Sr2Cu6Ru2Au3 (I4/m)
functional: ML-r²SCAN
largest sphere-integrated spin magnetic moment: 0.80 μ_B